Neural-network predictions:

| compound | symmetry | case | method | energy to exchange two nearby atoms [eV] |
|---|---|---|---|---|
| NiSr | #123 | Sr–Ni exchange defect, charge: 0 | ML-r2SCAN | 3.5 |
| YRh3Si2 | #191 | Rh–Y exchange defect, charge: 0 | ML-r2SCAN | 4.8 |